Machine-learning estimates for possibly hypothetical materials (not simulated directly):

compound	method	remark	work of separation W_sep [J m⁻²]
Cmcm CrB(111) on Fm-3m ZrN(100), fit 2	ML-r²SCAN+rVV10	this method failed a lab check	2.75